Estimates for ideal, clean interfaces

{"formula": "Ru(0001) on B-ended YB2(0001) (aluminium diboride structure)", "xc": "estimated r²SCAN+rVV10", "remark": "this method has passed no lab check, and failed one on pairs that react", "reversible work per unit area to separate the interface into two free surfaces [J/m²]": 5.95}
{"formula": "Fm-3m K2O(110) on P63/mmc LiO(11-20)", "xc": "estimated r²SCAN+rVV10", "work per unit area to separate the interface into two free surfaces [J/m²]": 1.43}
{"formula": "LaYO₃(100) on a SrF₂(110) substrate", "xc": "estimated r²SCAN+rVV10", "work per unit area to separate the interface into two free surfaces [J/m²]": 0.98}
{"formula": "Mo₂C(111) on a NbSb₂(001) substrate", "xc": "estimated r²SCAN+rVV10", "work per unit area to separate the interface into two free surfaces [J/m²]": 3.67}
{"formula": "LaRh₂(111) on a Tc(0001) substrate", "xc": "estimated r²SCAN+rVV10", "work per unit area to separate the interface into two free surfaces [J/m²]": 3.26}
{"formula": "VNi₃(101) on an YNiSb(110) substrate", "xc": "estimated r²SCAN+rVV10", "remark": "this method failed a lab check: work of separation", "work per unit area to separate the interface into two free surfaces [J/m²]": 3.36}
{"formula": "V(100) on a Hf₃Ge(100) substrate", "xc": "estimated r²SCAN+rVV10", "work per unit area to separate the interface into two free surfaces [J/m²]": 3.97}
{"formula": "YAg(100) on a Ca₂Ta₂O₇(100) substrate", "xc": "estimated r²SCAN+rVV10", "remark": "this method failed a lab check: work of separation", "work per unit area to separate the interface into two free surfaces [J/m²]": 2.11}
{"formula": "Ta₄AlC₃(0001) on a ZrCoBi(110) substrate", "xc": "estimated r²SCAN+rVV10", "remark": "this method failed a lab check: work of separation", "work per unit area to separate the interface into two free surfaces [J/m²]": 3.47}
{"formula": "Au(001) on V2O5(001) (shcherbinaite structure)", "xc": "estimated r²SCAN+rVV10", "remark": "this method failed a lab check: a work of adhesion's change between two substrates", "reversible work per unit area to separate the interface into two free surfaces [J/m²]": 0.59}
{"formula": "Pnma Cr3C(011) on P4/mmm CoPt(001)", "xc": "estimated r²SCAN+rVV10", "work per unit area to separate the interface into two free surfaces [J/m²]": 4.81}
{"formula": "IrGe(001) on a Nb₃B₄(001) substrate", "xc": "estimated r²SCAN+rVV10", "work per unit area to separate the interface into two free surfaces [J/m²]": 3.85}
{"formula": "Sr₃Ti₂O₇(001) on a ScPdSb(100) substrate", "xc": "estimated r²SCAN+rVV10", "work per unit area to separate the interface into two free surfaces [J/m²]": 0.72}
{"formula": "Au(110) on a MnAs(101̄0) substrate", "xc": "estimated r²SCAN+rVV10", "work per unit area to separate the interface into two free surfaces [J/m²]": 1.7}
{"formula": "ZrS(001) on a ferroelectric orthorhombic HfO₂(100) substrate", "xc": "estimated r²SCAN+rVV10", "remark": "this method failed a lab check: work of separation", "work per unit area to separate the interface into two free surfaces [J/m²]": 1.78}
{"formula": "I4/mmm Y2BiO2(001) on Fm-3m Ni(111)", "xc": "estimated r²SCAN+rVV10", "work per unit area to separate the interface into two free surfaces [J/m²]": 2.94}